AgGeDySe3 [No. 31] by ML-HSE06 (remark: 4f levels left out) => predicted energy gap 1.61 eV
BaLaCuTeSe2 [No. 2] by ML-HSE06 => predicted energy gap 1.62 eV
Sc2YIn3Se6 [No. 12] by ML-HSE06 => predicted energy gap 0.70 eV
Li2NdCuOTeS [Pmmn] by ML-GW (G0W0@r²SCAN) (remark: 4f levels left out) => predicted energy gap 2.52 eV
Y4Sb2AsS [P2/m] by ML-HSE06 => predicted energy gap 0.00 eV
Sr2Ga2O5 [No. 14] by ML-HSE06 => predicted energy gap 4.57 eV
Rb3Mg5H13 [No. 66] by ML-HSE06 => predicted energy gap 4.29 eV
CsBeVS3 [Cmcm] by ML-HSE06 => predicted energy gap 1.93 eV
K3TaO4 [No. 13] by ML-HSE06 => predicted energy gap 5.50 eV
Mo2SeO3 [No. 156] by ML-HSE06 => predicted energy gap 1.31 eV
ordered Na2AcUAl0.5In1.5Se6 [No. 15] by ML-HSE06 => predicted energy gap 1.40 eV
FeBiP [No. 4] by ML-HSE06 => predicted energy gap 0.00 eV
Mn3SiO8 [No. 65] by ML-HSE06 => predicted energy gap 2.12 eV
Mg4CdGa2SnS9 [No. 51] by ML-G0W0 with spin-orbit coupling => predicted energy gap 2.20 eV
Ti5As4H8 [No. 166] by ML-HSE06 => predicted energy gap 0.00 eV
C8H21NO4S [P-1] by ML-DD-RSH-CAM => predicted energy gap 10.13 eV
BaHgTeSe [No. 160] by an ML model of an optimally tuned hybrid with spin-orbit coupling => predicted energy gap 1.30 eV
Sr2SBr2 [No. 164] by ML-HSE06+D3 => predicted energy gap 4.62 eV
SrAgTeF [P4/nmm] by ML-HSE06 => predicted energy gap 2.30 eV
CsK2CuAt4 [No. 63] by ML-HSE06 => predicted energy gap 3.00 eV
RhZr24O47 [No. 1] by ML-HSE06 => predicted energy gap 2.06 eV
AgHgVO4 [C2/c] by ML-HSE06 => predicted energy gap 2.79 eV
PdTe2Se2 [C2/m] by ML-HSE06 => predicted energy gap 0.00 eV
K2TiCl4F2 [No. 12] by ML-HSE06 => predicted energy gap 3.54 eV
Cr3Co3C [No. 227] by ML-HSE06 => predicted energy gap 0.00 eV
C2H12FN6O3P [No. 8] by ML-HSE06 => predicted energy gap 6.75 eV
Li2NbOF5 [No. 5] by ML-HSE06 => predicted energy gap 6.58 eV
BaSr7Pb7Se16 [No. 122] by ML-HSE06 => predicted energy gap 1.77 eV
Ca2ZnN2 [No. 139] by ML-HSE06 => predicted energy gap 1.62 eV
UTl2PbO6 [No. 12] by ML-G0W0 with spin-orbit coupling => predicted energy gap 2.71 eV
Li6Y(AlO3)3 [No. 14] by ML-HSE06 => predicted energy gap 6.07 eV
Sr3MgNb2O9 [P-3m1] by ML-DD-r²SCANH with spin-orbit coupling => predicted energy gap 5.16 eV